{"compound": "Si₂Tc₁₂Mo₈C₃N₅", "space_group": "#38", "method": "ML-DFT (r2SCAN)", "predicted band gap [eV]": 0.00}
{"compound": "stack of two CuTe₂Cl monolayers", "method": "ML-r2SCAN+rVV10", "remark": "this method failed a lab check", "W_sep [J/m2]": 0.329}